Task: estimate the ML-DFT-r2SCAN result for CoRh3Ga2 (P4/mmm).
Answer: spin polarisation of current 46 %

Task: estimate the ML-r2SCAN+U result for tetragonal CuLaAsF (P4/nmm).
Answer: spin polarisation of current 17 %